# A fitted model's guesses for possibly hypothetical materials (not simulated directly)

1. Rb3CuTe2 (space group R-3c), Cu vacancy, in the growth that favours it most: ML-r2SCAN with HSE06 band edges (remark: further charges may be stable) defect formation energy at the valence band maximum (q = 0) 0.85 eV
2. orthorhombic Ca₂Sn, H at an interstitial site (Hᵢ), in the growth limit that most favours this defect: ML-r2SCAN with HSE06 band edges (remark: further charges may be stable) defect formation energy at the valence band maximum (q = 0) 0.66 eV
3. Hf2N2Se (space group P63/mmc), Co on Hf's site, in the growth that favours it most: ML-r2SCAN with HSE06 band edges (remark: further charges may be stable) defect formation energy at the valence band maximum (q = 0) 3.59 eV
4. C₆H₁₄S₂Te (space group P1̄, #2), vacant H site (Va_H), in the growth limit that most favours this defect: ML-r2SCAN+rVV10 with HSE06 band edges (remark: further charges may be stable) defect formation energy at the valence band maximum (q = 0) 1.20 eV
5. InP₃Sr₃ (space group Cmce, #64), Se-for-P substitution (Se_P), in the growth limit that most favours this defect: ML-r2SCAN+rVV10 with HSE06 band edges (remark: further charges may be stable) defect formation energy at the valence band maximum (q = 0) 1.31 eV
6. O₉Te₂V₂ (space group P2₁/c, #14), H at an interstitial site (Hᵢ), in the growth limit that most favours this defect: ML-r2SCAN with HSE06 band edges (remark: further charges may be stable) defect formation energy at the valence band maximum (q = 0) 0.46 eV
7. KLaTe₂ (space group R3̄m, #166), Zr-for-La substitution (Zr_La), in the growth limit that most favours this defect: ML-r2SCAN+rVV10 with HSE06 band edges (remark: further charges may be stable) defect formation energy at the valence band maximum (q = 0) 0.63 eV
8. O₇Sc₂Si₂ (space group C2/m, #12), N-for-O substitution (N_O), in the growth limit that most favours this defect: ML-r2SCAN with HSE06 band edges (remark: further charges may be stable) defect formation energy at the valence band maximum (q = 0) 2.31 eV